Surrogate-model predictions

ML-estimated r2SCAN+rVV10 predicts that P6/mmm YbSi2(11-20) on Fm-3m Pt(111) has a work of separation of 4.2 J/m².
ML-estimated r2SCAN+rVV10 gives Im-3m W(100)/Pnma CuSbS2(001) (remark: this method failed a lab check: work of separation) a work of separation of 3.1 J/m².